Estimated by a model fitted to DFT

Formula & Method & Remark & Work of separation (WoS) [J m-2] \\
\hline
cubic YbHg(110)/wolframite-type ZnWO4(010) stack & ML-predicted r2SCAN+rVV10 & this method failed a lab check: work of separation & 1.7 \\
cubic CoAl(111)/rhombohedral CuAlO2(01-12) stack & ML-predicted r2SCAN+rVV10 & this method failed a lab check: work of separation & 1.6 \\
monoclinic TaSb2(001)/orthorhombic Na2PtO2(001) stack & ML-predicted r2SCAN+rVV10 & this method failed a lab check: work of separation & 1 \\
cubic HfC(100)/rhombohedral KErS2(10-11) stack & ML-predicted r2SCAN+rVV10 & this method failed a lab check: work of separation & 0.5 \\
orthorhombic LaAsTe(001)/rhombohedral RbTbSe2(10-11) stack & ML-predicted r2SCAN+rVV10 & - & 0.8 \\
tetragonal CuAl2(110)/cubic CaSe(100) stack & ML-predicted r2SCAN+rVV10 & this method failed a lab check: work of separation & 0.8 \\
orthorhombic V3B4(001)/rhombohedral CaPdF6(01-12) stack & ML-predicted r2SCAN+rVV10 & this method failed a lab check: work of separation & 5 \\
MgCu2-type HfMo2(110)/cubic KBr(110) stack & ML-predicted r2SCAN+rVV10 & this method failed a lab check: work of separation & 0.7 \\